orthorhombic InGa3Sr (Imm2, no. 44) | ML-r2SCAN | bulk modulus: 51.6 GPa
rhombohedral NbV4TeMoSe10 (R3m, no. 160) | ML-r2SCAN+rVV10 | bulk modulus: 45.0 GPa
hexagonal Zn5Mg (P6/mmm, no. 191) | ML-r2SCAN | bulk modulus: 77 GPa
monoclinic BiKO2 (C2/c, no. 15) | ML-r2SCAN | bulk modulus: 32.9 GPa
triclinic Gd4Te4O26Se4 (P-1, no. 2) | ML-r2SCAN | bulk modulus: 36.4 GPa
orthorhombic ZnTiY (Pnma, no. 62) | ML-r2SCAN | bulk modulus: 74 GPa
monoclinic SnCu2MgS4 (C2/m, no. 12) | ML-r2SCAN | bulk modulus: 72 GPa
orthorhombic Pt2Al2Sc4Y15La (Cmmm, no. 65) | ML-r2SCAN | bulk modulus: 50.2 GPa
orthorhombic Pr5Si3N9 (Cmce, no. 64) | ML-r2SCAN+D4 | bulk modulus: 156 GPa
rhombohedral In2Zn3Se6 (R3, no. 146) | ML-r2SCAN+rVV10 | bulk modulus: 43.5 GPa
trigonal Hf2LuLiS6 (P-31m, no. 162) | ML-r2SCAN | bulk modulus: 35.0 GPa
cubic Pb2Sr3F12 (Ia-3d, no. 230) | ML-r2SCAN | bulk modulus: 55 GPa
Cs2Ba3Mo3Re2O20 (Cc) | ML-r2SCAN | bulk modulus: 32.8 GPa
V5In2N3 (R-3m) | ML-PBEsol | bulk modulus: 189 GPa
CaLa(HVO4)2·2H2O (P-1) | ML-r2SCAN+U+rVV10 | bulk modulus: 60 GPa
monoclinic RuBi2BaO8 (P2/m, no. 10) | ML-r2SCAN | bulk modulus: 97 GPa